Estimated by a model fitted to DFT

According to ML-predicted hybrid DFT (HSE06), the Ba_Zr-In_Zr complex in HfZrO₄ in Pc, monoclinic (an ordered alloy) has a binding energy (EF = Ev + Eg/2, positive means attraction) of -0.16 eV.